Machine-learning estimates, not calculations

With ML-HSE06, we obtain for a nitrogen atom occupying an oxygen site beside copper substituting for germanium in rutile GeO2 a complex binding energy for total charge +2 of 4.05 eV. Calculations on As on N's site next to Y on Al's site in wurtzite AlN with surrogate HSE06 (remark: shallow levels aren't counted) yield a transition level above valence band (+4/+3) of 0.26 eV.